Estimated by a model fitted to DFT

Crystal; Theory; Remark; W_sep [J/m²]
rhombohedral NiCl2(0001) covered by cubic Fe(111); ML-r2SCAN+rVV10; this method failed a lab check: work of separation; 0.26
cubic BeSe(110) covered by monoclinic ScNbO4(010); ML-r2SCAN+rVV10; -; 0.9
tetragonal Gd2BiO2(103) covered by tetragonal Mn2Au(001); ML-r2SCAN+rVV10; -; 2.13
P4/mmm FePd(001) on R-3m PtCoO2(01-12); ML-r2SCAN+rVV10; -; 3.77
La(111) on a MnP-type PtSi(210) substrate; ML-r2SCAN+rVV10; this method has passed no lab check, and failed one on pairs that react; 3.07
monoclinic MoO2(010) covered by hexagonal Hf(0001); ML-r2SCAN+rVV10; -; 4.3
Im-3m W(110) on R3m NiS(11-20); ML-r2SCAN+rVV10; -; 3.57
monoclinic MgWO4(010) covered by trigonal BeF2(10-10); ML-r2SCAN+rVV10; -; 1.3
cubic MgAl2O4(110) covered by cubic CsCl(110); ML-r2SCAN+rVV10; -; 0.6
P6/mmm LaGa2(0001) on P42/mnm MoO2(101); ML-r2SCAN+rVV10; -; 2.99
Pt(001) on a scheelite-type CaWO4(112) substrate; ML-r2SCAN+rVV10; this method failed a lab check: a work of adhesion's change between two substrates; 0.82
tetragonal Sr4P2O(101) covered by rhombohedral Al2O3(0001); ML-r2SCAN+rVV10; -; 2.13
Fddd TiSi2(001) on Pm-3m ScPt3(111); ML-r2SCAN+rVV10; -; 4.27
tetragonal Sm2O2Te(101) covered by orthorhombic ThSe2(101); ML-r2SCAN+rVV10; -; 0.55
Rh(001) on a β-NaFeO2-type MgSiN2(100) substrate; ML-r2SCAN+rVV10; this method failed its lab check; 2.89
Pm-3m CoAl(100) on I4/mmm CaO2(001); ML-r2SCAN+rVV10; this method failed a lab check: work of separation; 6.57
cubic Ba2MgWO6(111) covered by monoclinic Nb2O5(100); ML-r2SCAN+rVV10; -; 1.3
orthorhombic MgB7(001) covered by orthorhombic InS(101); ML-r2SCAN+rVV10; -; 2.08
hexagonal LaBr3(11-20) covered by tetragonal TeO2(101); ML-r2SCAN+rVV10; -; 0.2
orthorhombic Na2S5(110) covered by cubic Cu3TaTe4(110); ML-r2SCAN+rVV10; -; 0.74
tetragonal Bi2O2Se(112) covered by rhombohedral Y2C(0001); ML-r2SCAN+rVV10; this method failed a lab check: work of separation; 3.5
Fm-3m Rh2P(100) on Fdd2 Y3Ge5(011); ML-r2SCAN+rVV10; -; 4.34
monoclinic SrAl4O7(100) covered by TiO2(100) (P42/mnm); ML-r2SCAN+rVV10; -; 0.7
tetragonal Co2B(101) covered by hexagonal Ti(0001); ML-r2SCAN+rVV10; -; 5.74
Pm-3m YZn(100) on P-3m1 HfTe2(0001); ML-r2SCAN+rVV10; -; 1.68
R-3m PtCoO2(11-20) on Pm-3n V3Sb(100); ML-r2SCAN+rVV10; -; 4.18
tetragonal Bi2O2Te(103) covered by tetragonal AgGaS2(101); ML-r2SCAN+rVV10; -; 0.64
rhombohedral La4Ti3O12(0001) covered by cubic ZrW2(111); ML-r2SCAN+rVV10; this method failed a lab check: work of separation; 2.58
cubic BN(110) covered by cubic InP(110); ML-r2SCAN+rVV10; -; 0.28
P42/n Hf3Ge(100) on Fm-3m CoSi2(110); ML-r2SCAN+rVV10; -; 4.27
cubic HfIr3(110) covered by hexagonal HfB2(0001); ML-r2SCAN+rVV10; -; 6.6
orthorhombic Co2Si(001) covered by trigonal TiSe2(0001); ML-r2SCAN+rVV10; -; 1.25